Machine-learning estimates, not calculations

When Fe(110) on Ta<sub>3</sub>N<sub>5</sub>(110) is calculated with estimated r2SCAN+rVV10 (remark: this method failed its lab check), the W<sub>sep</sub> is 2.35 J/m².
We ran estimated r2SCAN+rVV10 on the fcc Rh(100)/L12 ThRh<sub>3</sub>(100) interface and found that its W<sub>sep</sub> is 4.71 J/m².